Values estimated by a neural network for known or invented materials (not first-principles results).

1. AgAuBr$_{6}$Sr [C2, no. 5]: ML-DFT (r2SCAN) (remark: without LO-TO splitting) ω$_{max}$(Γ) 218 1/cm
2. Ag$_{2}$CdSe$_{2}$Te$_{2}$Ti [Fmm2, no. 42]: ML-r2SCAN+rVV10 (remark: without LO-TO splitting) ω$_{max}$(Γ) 288 1/cm
3. AlO$_{5}$SrTa [C2/c, no. 15]: ML-DFT (r2SCAN) (remark: without LO-TO splitting) ω$_{max}$(Γ) 931 1/cm
4. Ca2CeTaSn2O10 [P-1]: ML-hybrid DFT (HSE06) (remark: without LO-TO splitting) ω$_{max}$(Γ) 792 1/cm
5. FeHf$_{2}$Ru [Fmmm, no. 69]: ML-DFT (r2SCAN) (remark: without LO-TO splitting) ω$_{max}$(Γ) 255 1/cm
6. GeHf$_{3}$O$_{8}$ [C222, no. 21]: ML-r2SCANh (remark: without LO-TO splitting) ω$_{max}$(Γ) 802 1/cm
7. ordered Ba$_{0.25}$Sr$_{0.75}$S [P4/mmm, no. 123]: ML-r2SCAN+rVV10 (remark: without LO-TO splitting) ω$_{max}$(Γ) 251 1/cm
8. Li2BaSiTe4 [I-42m]: ML-r2SCAN+rVV10 (remark: without LO-TO splitting) ω$_{max}$(Γ) 368 1/cm
9. F$_{6}$Na$_{2}$Pd [P4$_{2}$/mnm, no. 136]: ML-DFT (r2SCAN) (remark: without LO-TO splitting) ω$_{max}$(Γ) 608 1/cm
10. monocalcium dialuminate [I4/mmm, no. 139]: ML-DFT (r2SCAN) (remark: without LO-TO splitting) ω$_{max}$(Γ) 971 1/cm
11. H$_{6}$N$_{3}$OP [P2$_{1}$/c, no. 14]: ML-r2SCAN+rVV10 (remark: without LO-TO splitting) ω$_{max}$(Γ) 3548 1/cm
12. K3Co2F7 [C2]: ML-r2SCAN+U (remark: without LO-TO splitting) ω$_{max}$(Γ) 465 1/cm
13. Ac$_{2}$S$_{8}$Se$_{2}$Sr$_{3}$ [I4/mcm, no. 140]: ML-r2SCAN+rVV10 (remark: without LO-TO splitting) ω$_{max}$(Γ) 423 1/cm
14. Ba$_{6}$GaSrTe [P$\bar{3}$1c, no. 163]: ML-DFT (r2SCAN) (remark: without LO-TO splitting) ω$_{max}$(Γ) 128 1/cm
15. Na$_{6}$O$_{7}$Ti$_{2}$ [P2/c, no. 13]: ML-DFT (r2SCAN) (remark: without LO-TO splitting) ω$_{max}$(Γ) 831 1/cm
16. Sr3ZnIr2O9 [P-42c]: ML-DFT (r2SCAN) (remark: without LO-TO splitting) ω$_{max}$(Γ) 748 1/cm
17. MgTa2O6 [P-31m]: ML-r2SCAN+U (remark: without LO-TO splitting) ω$_{max}$(Γ) 776 1/cm
18. Ge$_{4}$Sc$_{8}$Yb [I4/mmm, no. 139]: ML-DFT (r2SCAN) (remark: without LO-TO splitting) ω$_{max}$(Γ) 279 1/cm
19. cadmium diphosphate [P$\bar{1}$, no. 2]: ML-r2SCAN0 (remark: without LO-TO splitting) ω$_{max}$(Γ) 1205 1/cm
20. Hf$_{3}$N$_{6}$W [Ia$\bar{3}$, no. 206]: ML-DFT (r2SCAN) (remark: without LO-TO splitting) ω$_{max}$(Γ) 801 1/cm
21. Au$_{2}$InMg [Fm$\bar{3}$m, no. 225]: ML-DFT (r2SCAN) (remark: without LO-TO splitting) ω$_{max}$(Γ) 182 1/cm
22. AlO$_{6}$RuTa [P4$_{2}$nm, no. 102]: ML-DFT (r2SCAN) (remark: without LO-TO splitting) ω$_{max}$(Γ) 844 1/cm
23. Lu3O2Cl5 [Pnma]: ML-DFT (r2SCAN) (remark: without LO-TO splitting) ω$_{max}$(Γ) 603 1/cm
24. Mn$_{2}$Re$_{5}$Rh$_{3}$ [P1, no. 1]: ML-DFT (r2SCAN) (remark: without LO-TO splitting) ω$_{max}$(Γ) 262 1/cm